Estimates, from a fitted model

For each compound: ML-estimated lattice constant c [Å]; ML-estimated formation enthalpy [eV/atom]; ML-estimated highest phonon frequency [cm⁻¹]; ML-estimated bulk modulus [GPa]; ML-estimated Debye θ [K]
tetragonal MgZrZn$_2$Ni$_2$ (I-42d): 6.36, -0.38, 332, 116, 380
hexagonal TmHg$_2$ (P6/mmm): 3.485, -0.49, 132, 75, 180
tetragonal WPt$_4$ (I4/m): 3.676, -0.21, 179, 286, 280
tetragonal K$_2$CaP$_4$O$_{12}$ (I-4): 10.29, -2.68, 1219, 34.5, 400
Tb5S6 (P-31c): 8.52, -2.36, 284, 87, 280
trigonal NdSiBiO$_5$ (P3$_1$): 7.21, -2.79, 926, 104, 380
yttrium manganese titanium oxide YMn0.97Ti0.03O3 (P6_3cm): 11.27, -3.05, 693, 163, 510
tetragonal SmGa$_5$Rh (P4/mmm): 6.38, -0.62, 256, 94, 340